Properties predicted by machine learning for possibly hypothetical materials:

Crystal, Space group, System, Functional, ΔH_sol (elemental solute reference) [eV]
Bi, No. 12, La at infinite dilution, ML-r2SCAN+rVV10, -1.8
Cu, -, Te at infinite dilution, ML-r2SCAN, 1.3
Rh, No. 166, Al at infinite dilution, ML-r2SCAN+rVV10, -1.9
P, No. 166, Ge at infinite dilution, ML-r2SCAN+rVV10, 0.5